MgAu8In2 (P-1) by ML-r²SCAN => maximum plasma energy ħω_p 6.61 eV
SrCuNi4Al2 (R-3m, rhombohedral) by ML-r²SCAN => maximum plasma energy ħω_p 5.23 eV